Calculated results with some random noise added

approximate HSE06 predicts that the nearest-neighbour configuration of S substituting for N and a vacancy on the Ga sublattice in wurtzite GaN (remark: S_N–v_Ga can rearrange into a lower defect) has a E_C − ε(+1/0) of 2.67 eV.
approximate HSE06 predicts that a H interstitial beside Ta replacing a Hf atom in HfO2 in Pca21 has a transition level below conduction band (0/-1) of 1.29 eV.
approximate HSE06 predicts that Be on In's site next to Mg on In's site in zinc-blende InP has a 0/-2 level below the conduction band minimum of 0.96 eV.
approximate HSE06 gives boron on the silicon site paired with phosphorus on the silicon site in beta-Si3N4 (remark: some electrons of B_Si–P_Si(-4) may be the host's own; B_Si–P_Si(-4) may not be converged) a charge transition level (-2/-4) below the conduction band minimum of 0.92 eV.
approximate HSE06 gives a complex of nitrogen in place of one selenium atom and the tungsten vacancy in bulk 2H-WSe2 an energy of the -1/-2 transition below the conduction band bottom of 0.55 eV.
approximate HSE06 predicts that a complex of substitutional C on the O sublattice and a Si atom occupying a Ga site in beta-Ga2O3 in C2/m has a charge transition level (0/-1) below the conduction band minimum of 0.53 eV.
approximate HSE06 gives the In monovacancy directly beside F occupying one O site in bixbyite In2O3 (remark: the host may rearrange around F_O–v_In(+2); the host may rearrange around F_O–v_In(+1)) a E_C − ε(+2/+1) of 1.93 eV.
approximate HSE06 gives a nearest-neighbor pair of yttrium in place of one aluminum atom and scandium at an aluminum site in wurtzite AlN a transition level below conduction band (+1/0) of 4.99 eV.
approximate HSE06 predicts that B on C's site next to B on C's site in diamond has a 0/-1 thermodynamic level below the CBM of 3.79 eV.
approximate HSE06 predicts that the F_O-V_N complex in Si2N2O in Cmc21 (remark: F_O–v_N(0) can rearrange into a lower defect; F_O–v_N can rearrange into a lower defect) has a distance of the +2/0 level below the conduction band of 4.82 eV.
approximate HSE06 predicts that the nearest-neighbour pair of the Ta_Hf substitutional defect and Sc substituting for Hf in HfZrO4 in Pc (an ordered alloy) (remark: some electrons of Sc_Hf–Ta_Hf(-4) may be the host's own) has a transition level below conduction band (-1/-4) of 0.52 eV.
approximate HSE06 predicts that the Nb-on-Zr substitution paired with Ga substituting for Zr at nearest-neighbour distance in baddeleyite (ZrO2) (remark: the host may rearrange around Ga_Zr–Nb_Zr(+2)) has an energy of the +2/+1 transition below the conduction band bottom of 5.01 eV.